Estimated by a model fitted to DFT

We ran ML-r2SCAN+rVV10 on a Ba3P14(010) (P2_1/c)/LiC(101) (Immm) stack and found that its work of separation is 0.27 J/m².